Machine-learning estimates, not calculations

## β-Si3N4, Ta(i) diffusion, 1+ charge state
ML-HSE06 hybrid DFT results
migration barrier: 1.01 eV

## HfZrO4 (Pc), N migration by the interstitial mechanism, ordered ferroelectric, charge +5
ML-HSE06 hybrid DFT results
migration barrier: 1.28 eV

## rutile SnO2, Re(i) diffusion, 2+ charge state
surrogate HSE06 hybrid DFT results
migration barrier: 1.41 eV

## rhombohedral YOF, vacancy-mediated Zr diffusion on the Y sublattice, 2- charge state
ML-HSE06 hybrid DFT results
migration barrier: 3.28 eV

## zircon-type ZrSiO4, Pd(i) diffusion, 3+ charge state
ML-estimated HSE06 hybrid DFT results
migration barrier: 0.81 eV

## ZnSe, Br(i) diffusion, 1- charge state
surrogate r2SCAN meta-GGA results
migration barrier: 0.94 eV

## garnet Al5Y3O12, W(i) diffusion, 6+ charge state
ML-predicted HSE06 hybrid DFT results
migration barrier: 1.98 eV

## C (Fd-3m), Cr migration by the interstitial mechanism, diamond-cubic, charge +1
ML-HSE06 hybrid DFT results
migration barrier: 1.84 eV

## α-quartz SiO2, H(i) diffusion, 1+ charge state
estimated HSE06 hybrid DFT results
migration barrier: 0.49 eV

## GaP, Na(i) diffusion, 1+ charge state
surrogate HSE06 hybrid DFT results
migration barrier: 1.04 eV

## α-quartz GeO2, Sb(i) diffusion, 1- charge state
surrogate HSE06 hybrid DFT results
migration barrier: 0.91 eV

## β-Ga2O3, Cd(i) diffusion, 2+ charge state
surrogate HSE06 hybrid DFT results
migration barrier: 0.62 eV